We used a machine-learned model to estimate what the named method would give for every value below; these are not calculations or measurements. Some random noise has been added.

For reference, the ML-estimated r2SCAN solute segregation energy (energy with the dopant at its preferred interface site less that with it in the semiconductor) for the vanadium interstitial at the buried interface of rhodium silicide (FeSi type)-covered silicon (001) (remark: an idealized interface) is -2.3 eV.
The predicted binding energy (> 0 is attractive) for neutral defects for interstitial H complexed with Si incorporated on the Be sublattice (H<sub>i</sub>–Si<sub>Be</sub>) in wurtzite beryllium oxide (P6<sub>3</sub>mc), using ML-estimated HSE06, is 0.3 eV.
For a complex of the Al interstitial and the Zn interstitial in Si-I, ML-estimated HSE06 gives the binding energy of the complex (neutral pair from neutral constituents, positive means attraction) as 0.8 eV.
In ML-estimated HSE06, the binding energy (positive if they attract) (between neutral defects) associated with H on Ge's site next to interstitial Cu in zinc-blende SiGe (F-43m, an ordered alloy) is about 3.23 eV.
Property: dopant segregation energy (positive if the dopant prefers the semiconductor interior to every interface site); system: the P_Si substitutional defect at the interface of lutetium (hcp) on silicon (111) (remark: an idealized interface); ML-estimated r2SCAN value: about -1.0 eV.
Based on ML-estimated r2SCAN, the impurity-modified work of separation for ditungsten carbide (101) coated with gold (001), with 1.1e15 B atoms per square centimetre at the boundary (remark: not checked against measurements) is estimated at about 1.7 J/m^2.
When Pt_i–V_Si in zinc blende Si0.5Ge0.5 (alloy in an ordered configuration) is treated with ML-estimated HSE06, the binding energy (positive if they attract) (between neutral defects) is about 3.7 eV.
Within the ML-estimated r2SCAN+rVV10 approximation, the relaxed interfacial work of separation for the ruthenium (0001)/tantalum monoboride (111) stack with O at a dose of 8.2e14 cm^-2 between the layers (remark: this method has passed no lab check, and failed one on pairs that react) takes the value 1.43 J/m^2.
According to ML-estimated HSE06, the pair binding energy for neutral pair from neutral constituents (positive if bound) for the platinum–chlorine complex (Pt_Cu–Clᵢ) in Cu₂O (cuprous oxide) (Pn3̄m, No. 224) equals 1.3 eV.
This section concerns the palladium/germanium (001) heterointerface hosting a single Pd interstitial (remark: an idealized interface), whose dopant segregation energy in ML-estimated r2SCAN is -1.71 eV.
